This document contains no calculations or measurements, only machine-learned estimates of what each named method would give. Some random noise has been added.

For the nearest-neighbour configuration of Cr at a site normally held by Cd and one La atom in place of a host Cd atom in zinc-blende CdTe (remark: all defects neutral), we find the surrogate HSE06 pairwise binding energy to be about 0.8 eV.
Estimated segregation energy (dopant energy at the best interface site minus that inside the semiconductor) for the YCu2/Si(111) interface with a single Se atom replacing Si (remark: an idealized interface) (surrogate r2SCAN): -2.5 eV.
Evaluating the pair binding energy for interstitial Au paired with one Ta atom in place of a host In atom at nearest-neighbour distance in InP (F-43m) (remark: all defects neutral) with surrogate HSE06 gives 1.0 eV.
When a defect pair in Ge with the Ru-on-Ge substitution next to Br substituting for Ge is treated with surrogate HSE06, the defect binding energy (pair and separate parts all uncharged, positive means bound) is 1.0 eV.
Note on a single Zr interstitial held at the Zn2V complex in Si (Fd-3m) (remark: all defects neutral): interstitial trapping energy with surrogate HSE06 is 2.8 eV.
In the case of the Mn_i defect at the Ir/SiGe(110) interface (remark: an idealized interface), the bulk-to-interface segregation energy from surrogate r2SCAN is -2.0 eV.
Density functional theory with surrogate r2SCAN+rVV10 puts the separation energy per unit area (after relaxation, impurity kept on the side that minimizes the energy) for an interface holding Cl at a dose of 1.2e15 cm^-2 between W(110) and molybdenum disilicide-type MoSi2(101) (remark: this method has passed no lab check, and failed one on pairs that react) at about 1.2 J/m².
Our surrogate HSE06 estimate of the pair binding energy (energy of the isolated neutral defects minus that of the neutral pair) for the nearest-neighbour configuration of Au substituting for Si and a single O interstitial in SiO2 is 2.07 eV.
Note that the surrogate r2SCAN+rVV10 relaxed separation work (lower of the values for leaving the impurity on the film or on the substrate) for the Rh(111)/SrHfO3(001) (orthorhombic perovskite structure) stack with N at an areal density of 9.6 nm^-2 between the layers (remark: this method failed a lab check: a work of adhesion's change between two substrates) is 1.0 J/m².
Modelling interstitial Zn in the first coordination shell of an interstitial vanadium atom in InGaZnO4 (P2/m) with surrogate HSE06, one finds that the neutral-pair binding energy (positive when the pair is more stable than its separate neutral parts) is -0.9 eV.
